Machine-learning estimates, not calculations

We ran ML-r²SCAN+rVV10 on Co(0001) on Sr-terminated orthorhombic perovskite-structured SrZrO$_{3}$(010) (remark: this method failed a lab check: a work of adhesion's change between two substrates) and found that its work of interfacial separation per unit area is 1.2 J m⁻².
When P63/mmc Os(0001) on Fm-3m PbSe(111) is calculated with ML-r²SCAN+rVV10 (remark: this method failed a lab check: work of separation), the interface separation energy is 1.2 J m⁻².